Properties predicted by machine learning for materials that may not exist.

Calculations on C2H2BaO4 (P21) with ML-r2SCAN+rVV10 yield an elastic constant (C11) of 67 GPa.